Estimated by a model fitted to DFT

estimated r²SCAN+rVV10 gives the monoclinic Pd7Se2(100)/cubic Cu3Au(110) interface an ideal work of separation (W_sep) of 2.74 J m-2.